Estimates from a network trained on simulations for materials that may not exist (not calculations)

ML-DFT-r2SCAN run on iron uranium oxide Fe2UO6 (space group P4_2/mnm) (remark: without LO-TO splitting) finished: ω_max(Γ) = 750 1/cm
ML-DFT-r2SCAN run on non-crystalline boron phosphorus hafnium oxide (P/(B+P+Hf) = 0.37, Hf/(B+P+Hf) = 0.07) (remark: a learned potential made the glass) finished: ε_s = 4.67
ML-DFT-r2SCAN run on neptunocene (C16H16Np) (remark: without LO-TO splitting) finished: ω_max(Γ) = 3201 1/cm
ML-r²SCAN+rVV10 run on C5H5N3O3 (space group C2/c), (10-1) surface finished: ionization energy = 6.21 eV